Estimates for ideal, clean interfaces

NiSb<sub>2</sub>(101) (Pnnm) with a V(100) (Im-3m) overlayer by ML-predicted r²SCAN+rVV10 => ideal work of separation (W<sub>sep</sub>) 2.8 J/m^2